Sb5Bi2S10I (space group C2/m, no. 12); ML-r²SCAN; effective mass of a hole (m*_h): 1.22 mₑ
film of AuSn(0001) on CaMg2As2(0001); ML-r2SCAN+rVV10 with HSE06 band edges (remark: this method failed a lab check); electron Schottky barrier: 1.15 eV
Zn3BeTeSe3 (space group I-4m2, no. 119); ML-r2SCAN+rVV10; bulk modulus K: 66 GPa
MgBeSi2As4 (space group I-4, no. 82), substitutional phosphorus impurity at the silicon site; ML-HSE06 (remark: further charges may be stable); (+/0) donor level above the valence band: 1.48 eV
Zr(10-10)/MoSe2 monolayer; ML-r2SCAN+rVV10; unrelaxed separation energy per unit area: 2.26 J/m²
Nb4C3 (space group C2/m); ML-PBEsol; room-temperature resistivity: 33.9 μΩ cm
Al0.4375Ga0.5625Sb/In0.8125Ga0.1875As heterojunction on InAs(001); ML-HSE06 with spin–orbit coupling (remark: this method failed a lab check); valence band offset E_v(first layer) − E_v(second layer): 0.38 eV
P63/mmc BN(0001) on I-42m Cu2CdSiTe4(110), fit 2; ML-r2SCAN+rVV10 with HSE06 band edges; valence band offset E_v(film) − E_v(substrate): -1.80 eV
NbBaSbO6 (space group P-31c, no. 163), substitutional tantalum impurity at the niobium site; ML-HSE06 (remark: further charges may be stable); (+/0) donor level above the valence band: 0.85 eV
Rh3W/amorphous ZrO2 interface; ML-r²SCAN (remark: a learned potential made the glass); unrelaxed interfacial separation energy per unit area: 1.89 J/m²
Na2PdH4 (space group P42/mnm), (101) surface, from the bulk band edges; ML-HSE06; ionization energy: 5.69 eV
crystalline Pt3Hf on amorphous HfO2 with 4.5 O/nm² between them; ML-r²SCAN (remark: a learned potential made the glass); unrelaxed interfacial separation energy per unit area: 4.06 J/m²
ScBe2SmSe5 (space group Amm2, no. 38); ML-r2SCAN+rVV10; formation enthalpy: -1.49 eV per atom
Al4RaBaGe8O24 (space group P1, no. 1); ML-r²SCAN; shear modulus μ: 33.2 GPa
film of CaMnO3(001) on YScO3(100); ML-r2SCAN+rVV10 (remark: this method failed a lab check); ideal work of separation: 3.18 J/m²
Mg3V2O8 (magnesium orthovanadate) (space group R-3m, no. 166), substitutional chlorine impurity at the oxygen site, at the chemical potential limit most favorable to the defect; ML-r2SCAN with HSE06 band edges (remark: further charges may be stable); formation energy with the Fermi level at midgap: 1.34 eV
c-BN(001)/NbIr interface; ML-r2SCAN with HSE06 band edges (remark: this method failed a lab check); electron Schottky barrier: 3.43 eV
RhGa7O12 (space group C2/c, no. 15); ML-HSE06; estimated band gap: 3.02 eV
LaTh2Si2 (space group P4/mbm), (201) surface; ML-r²SCAN; surface energy per unit area: 1.19 J/m²
film of PtSe2(0001) on ZrB2(10-11); ML-r2SCAN+rVV10 (remark: this method failed a lab check); ideal work of separation: 1.20 J/m²
Rh2Ag3Rb3F12 (space group P-4n2, no. 118); ML-r2SCAN and HSE06; optical dielectric constant: 2.58
In0.125Ga0.875As/Hg0.125Mg0.875S heterojunction on InP(001); ML-HSE06 with spin–orbit coupling (remark: this method failed a lab check); valence band offset E_v(first layer) − E_v(second layer): 1.93 eV
ZrHfRa2O6 (space group Fm-3m, no. 225); ML-r²SCAN; optical dielectric constant: 4.49
amorphous ZnInSiOx (Zn:In:Si = 68:18:14); ML-r2SCAN+rVV10 (remark: a learned potential made the glass); ΔE_form: -1.86 eV per atom